Rough figures, taken from calculations and perturbed at random

Q: What does approximate HSE06 give for Al replacing Ga paired with Al replacing Ga (Al_{Ga}–Al_{Ga}) in beta-Ga₂O₃?
A: The binding energy (positive if they attract) (Fermi level at the conduction band's bottom) is 0.04 eV.

Task: estimate the approximate HSE06 result for Ge on Al's site next to Zr on Al's site in α-Al2O3 (R-3c).
Answer: binding energy (positive if they attract) (Ge_Al(+1) + Zr_Al(+1) → Ge_Al–Zr_Al(+2)) -0.23 eV

Q: What does approximate HSE06 give for Ge replacing Zr paired with Ge replacing Zr (Ge_{Zr}–Ge_{Zr}) in monoclinic ZrO₂?
A: The binding energy (positive if they attract) (Fermi level at mid-gap) is 0.33 eV.

Task: estimate the approximate HSE06 result for Al on Si's site next to C on Si's site in 3C-SiC (F-43m) (remark: Al_Si(0) may not be converged).
Answer: binding energy (positive if they attract) (between neutral defects) 0.75 eV

Task: estimate the approximate HSE06 result for Sn on Hf's site next to interstitial H in monoclinic HfO2 (P21/c).
Answer: binding energy (positive if they attract) (Sn_Hf(0) + H_i(-1) → Sn_Hf–H_i(-1)) -0.08 eV

Q: What does approximate HSE06 give for a Li interstitial defect paired with substitutional Al (Liᵢ–Al_{Ge}) in Ge?
A: The binding energy (positive if they attract) (Fermi level at mid-gap) is 0.22 eV.

Task: estimate the approximate r2SCAN result for B-vacancy-assisted migration of B-site Ca in BN (No. 216) (zinc-blende, -4 charge state).
Answer: migration barrier (in all three dimensions) 3.49 eV

Task: estimate the approximate HSE06 result for a missing Hf atom paired with F replacing O (V_{Hf}–F_{O}) in ZrHfO₄ (No. 7) (an ordered alloy) (remark: F_O–v_Hf(+1) can rearrange into a lower defect; the host may rearrange around F_O–v_Hf(+1); F_O–v_Hf can rearrange into a lower defect; v_Hf(0) can rearrange into a lower defect; the host may rearrange around v_Hf(0); v_Hf can rearrange into a lower defect).
Answer: binding energy (positive if they attract) (Fermi level at the host's own trapped hole's level) 0.46 eV

Task: estimate the approximate HSE06 result for a F interstitial defect paired with a lattice vacancy (Fᵢ–V_{Si}) in Si.
Answer: transition level above valence band (+1/0) 0.92 eV

Q: What does approximate HSE06 give for a F interstitial defect paired with Sn replacing Ga (Fᵢ–Sn_{Ga}) in ZnGaInO₄ (No. 10) (an ordered alloy) (remark: F_i can rearrange into a lower defect)?
A: The binding energy (positive if they attract) (Fermi level at mid-gap) is 1 eV.

Task: estimate the approximate HSE06 result for Mo on W's site next to P on Se's site in 2H-WSe2 (P63/mmc).
Answer: binding energy (positive if they attract) (between neutral defects) -0.42 eV

Task: estimate the approximate HSE06 result for a F interstitial defect (Fᵢ) in bixbyite In₂O₃ (No. 206) (remark: F_i can rearrange into a lower defect).
Answer: transition level above valence band (0/-1) 1.18 eV